A fitted model's guesses for possibly hypothetical materials

Task: estimate the ML-r²SCAN and HSE06 result for strontium gadolinium oxide (SrGd<sub>2</sub>O<sub>4</sub>) (space group Fd-3m).
Answer: static ε<sub>r</sub> 14.3

Q: What does ML-r²SCANh give for Ba<sub>6</sub>CdSn(BO<sub>3</sub>)<sub>6</sub> (space group R-3)?
A: The static ε<sub>r</sub> is 10.9.

Task: estimate the ML-r2SCAN result for gadolinium lutetium nickel oxide (Gd<sub>2</sub>Lu<sub>2</sub>Ni<sub>3</sub>O<sub>9</sub>) (space group P2<sub>1</sub>/c).
Answer: static ε<sub>r</sub> 18.7

Task: estimate the ML-r²SCAN0 result for cesium thallium gallium oxide (CsTlGaO<sub>3</sub>) (space group Cmcm).
Answer: static ε<sub>r</sub> 10.8

Task: estimate the ML-r2SCAN result for ErGaCuSnS<sub>4</sub> (space group Amm2).
Answer: static ε<sub>r</sub> 23.7

Q: What does ML-r²SCAN and r²SCAN+rVV10 give for Rb<sub>2</sub>SiSe<sub>3</sub> (space group C2/m)?
A: The static ε<sub>r</sub> is 6.7.

Q: What does ML-PBEsol+U give for actinium trichloride (space group P2<sub>1</sub>/m)?
A: The static ε<sub>r</sub> is 8.4.

Task: estimate the ML-r²SCANh result for Ba3Te2O5C2 (space group Cmc21).
Answer: static ε<sub>r</sub> 10.2

Task: estimate the ML-r²SCAN and r²SCAN+rVV10 result for NaLi<sub>2</sub>Si<sub>2</sub>AgS<sub>6</sub> (space group P-1).
Answer: static ε<sub>r</sub> 8.3

Task: estimate the ML-r²SCANh result for CuGePS (space group Pca21).
Answer: static ε<sub>r</sub> 11.7

Task: estimate the ML-r²SCAN and HSE06 result for gadolinium yttrium niobium oxide (Gd<sub>3</sub>Y<sub>3</sub>Nb<sub>2</sub>O<sub>14</sub>) (space group Ama2).
Answer: static ε<sub>r</sub> 29.4

Q: What does ML-r2SCAN give for copper chromate (space group P1)?
A: The static ε<sub>r</sub> is 9.4.

Task: estimate the ML-r2SCAN result for Ge<sub>2</sub>SO<sub>6</sub> (space group Pnnm).
Answer: static ε<sub>r</sub> 11.6

Task: estimate the ML-HSE06 result for scandium(III) chromate (space group Pbcn).
Answer: static ε<sub>r</sub> 9.8

Q: What does ML-r²SCAN and HSE06 give for Na<sub>2</sub>BrCl (space group R-3m)?
A: The static ε<sub>r</sub> is 5.91.

Q: What does ML-r²SCAN+rVV10 give for lithium thallium tin sulfide (LiTlSnS<sub>2</sub>) (space group C2/m)?
A: The static ε<sub>r</sub> is 30.8.

Q: What does ML-r2SCAN give for lithium strontium tantalum oxide (Li<sub>2</sub>SrTa<sub>2</sub>O<sub>7</sub>) (space group Cmcm)?
A: The static ε<sub>r</sub> is 54.1.

Q: What does ML-r2SCAN give for magnesium ferrite (space group C222<sub>1</sub>)?
A: The static ε<sub>r</sub> is 19.1.

Q: What does ML-r²SCAN and r²SCAN+rVV10 give for intermetallic ThAuIn (space group F-43m)?
A: The static ε<sub>r</sub> is 28.5.

Task: estimate the ML-r²SCAN and PBEsol+U result for bismuth antimonate (space group Cmcm).
Answer: static ε<sub>r</sub> 29.5

Q: What does ML-HSE06 give for CrGaTeP<sub>4</sub>O<sub>16</sub> (space group P2<sub>1</sub>/c)?
A: The static ε<sub>r</sub> is 7.0.

Q: What does ML-r²SCAN+U and r²SCAN+U+rVV10 give for C4H14Cl2O10Te2Ti2 (space group P-1)?
A: The static ε<sub>r</sub> is 7.6.

Q: What does ML-r²SCAN+rVV10 and HSE06 give for ZnS2O5 (space group C2/c)?
A: The static ε<sub>r</sub> is 7.4.

Task: estimate the ML-r2SCAN result for C14H18O2 (space group P-1).
Answer: static ε<sub>r</sub> 3.69